amorphous Al67Hf25Si8 oxide
functional: ML-r2SCAN with HSE06's shift
remark: a learned potential made the glass; this method failed a lab check
predicted Tauc gap: 5.96 eV

tetragonal ScBiO2Se (space group I41/amd, no. 141)
functional: ML-HSE06
predicted Eg: 1.83 eV

Si0.75Al0.17Ti0.08OxNy glass (N/(N+O) = 0.3)
functional: ML-HSE06
remark: a learned potential made the glass
predicted band gap (tail states included): 3.33 eV

hexagonal ZnGa2Te2S2 (space group P63/m, no. 176)
functional: ML-QSGW
predicted Eg: 2.96 eV

triclinic CaPO3 (space group P-1, no. 2), (01-1) facet, from the bulk band edges
functional: ML-HSE06
valence band maximum below the vacuum level: 7.13 eV

Sr2La2O5 (space group Cmce)
functional: ML-r2SCAN+rVV10
K0: 112 GPa

amorphous Si75Sn13Ni12 oxide
functional: ML-r2SCAN with HSE06's shift
remark: a learned potential made the glass; this method failed a lab check
predicted Tauc gap: 4.86 eV

amorphous Hf40Al29Y17Sc14 oxynitride with 5% N
functional: ML-r2SCAN with HSE06's shift
remark: a learned potential made the glass; this method failed a lab check
predicted Tauc gap: 4.83 eV

trigonal Fr3AsSe4 (space group P-3m1, no. 164), Fr_{i} migration, path: the easiest
functional: ML-r2SCAN on a learned potential's paths
Em: 0.25 eV

monoclinic MnAsO4·H2O (space group C2/c, no. 15), (111) facet, from the bulk band edges
functional: ML-HSE06
valence band maximum below the vacuum level: 8.97 eV

Ba0.69Al0.31O1.155 glass
functional: ML-r2SCAN
remark: a learned potential made the glass
dielectric constant κ (static): 15.1

monoclinic LuYAl2O6 (space group P21/m, no. 11), H at an interstitial site
functional: ML-DD-RSH-CAM
remark: further charges may be stable
(+1/0) level relative to the valence band maximum: 5.81 eV

a-SiO2 with a Pt3Tc metal gate
functional: ML-r2SCAN
remark: a learned potential made the glass; this method failed a lab check
effective metal work function: 4.96 eV

PtSe2(0001) [P-3m1]/MoTe2(0001) [P63/mmc] interface
functional: ML-r2SCAN+rVV10
remark: this method failed a lab check
work of separation: 0.34 J m⁻²

trigonal Mo3N4H (space group P3m1, no. 156)
functional: ML-r2SCAN
αV/3 at 300 K: 5.4 ppm/K

orthorhombic Sr2MnFeO4 (space group Pnnm, no. 58)
functional: ML-r2SCAN+U
elastic shear modulus: 51 GPa

rhombohedral NaMnBr3 (space group R-3, no. 148)
functional: ML-r2SCAN+U
effective mass (holes): 4.4 m_e

LaRu2/Ge(001) Schottky junction
functional: ML-r2SCAN with HSE06 band edges
remark: this method failed a lab check
n-SBH: 0.42 eV

Si0.5Y0.41La0.09OxNy glass (N/(N+O) = 0.4)
functional: ML-r2SCAN with HSE06's shift
remark: a learned potential made the glass; this method failed a lab check
predicted Tauc gap: 4.33 eV

orthorhombic Sb3O2 (space group Aem2, no. 39)
functional: ML-HSE06
predicted Eg: 0.00 eV

tetragonal Y4B3 (space group I4/mmm, no. 139), neutral missing B atom, μ_B at the B-rich limit
functional: ML-r2SCAN
ΔEf: 1.65 eV

monoclinic SrTlI2Cl3 (space group C2/c, no. 15)
functional: ML-r2SCAN+rVV10
ΔHf: -1.51 eV per atom

interface of Ga0.875Al0.125N with Ga0.8125In0.1875N, coherently strained to (0001)-oriented Al0.8125Ga0.1875N
functional: ML-HSE06 + spin-orbit coupling
remark: this method failed a lab check
barrier height for holes going from Al0.125Ga0.875N to In0.1875Ga0.8125N: -0.39 eV

Al0.6875Ga0.3125As0.25Sb0.75/In0.9375Al0.0625As0.625P0.375 on InP(110)
functional: ML-HSE06 + spin-orbit coupling
remark: this method failed a lab check
barrier height for holes going from Al0.6875Ga0.3125As0.25Sb0.75 to In0.9375Al0.0625As0.625P0.375: 0.48 eV